ML-HSE06 + SOC gives the Si0.375Ge0.625/In0.125Al0.1875Ga0.6875As0.75Sb0.25 heterojunction, strained to GaAs (001) (remark: this method failed a lab check) a CBO (In0.125Al0.1875Ga0.6875As0.75Sb0.25 relative to Si0.375Ge0.625) of 0.20 eV.

ML-r²SCAN+rVV10 predicts that I4/mcm W2B(211) on Fm-3m Co(100) (remark: this method failed a lab check) has a work of interfacial separation of 5.01 J/m².

ML-r²SCAN+rVV10 predicts that ordered Mg0.75Zn0.25Se (P-43m, #215) has a direction-averaged coefficient of linear thermal expansion (CLTE) at 300 K of 5.8 ppm/K.

ML-r2SCAN meta-GGA predicts that AgCs3F6 (P321, #150) has an estimated energy band gap of 1.37 eV.